* orthorhombic LaP$_{3}$O$_{9}$ (No. 20): ML-r2SCAN hole eff. mass 4.4 m_0
* trigonal Ca$_{23}$PtAs$_{8}$(NbO$_{3}$)$_{8}$ (No. 143): ML-r2SCANh heat of formation -2.62 eV atom⁻¹
* rhombohedral NaBi$_{3}$S$_{5}$ (No. 146): ML-r2SCAN+rVV10 incompressibility 42.5 GPa
* Ru$_{3}$Au deposited on a-HfSiO$_{4}$: ML-r2SCAN (remark: a learned potential made the glass) work of separation with slabs frozen at the interface geometry 0.54 J m-2
* rhombohedral CaZnSnN$_{2}$ (01-15) surface (No. 166), from the bulk band edges: ML-r2SCAN VBM depth below vacuum 3.62 eV
* P21/c Bi2O3(010) on R-3m Al4C3(0001): ML-r2SCAN+rVV10 (remark: this method failed a lab check) work of separation 0.67 J m-2
* film of P6$_{3}$/mmc Zn(0001) on Pnma MoO$_{3}$(100): ML-r2SCAN+rVV10 (remark: this method failed a lab check) work of separation 0.66 J m-2
* monoclinic Ag$_{2}$Zn$_{2}$O$_{5}$ (No. 13): ML-r2SCAN electron effective mass m* 1.31 m_0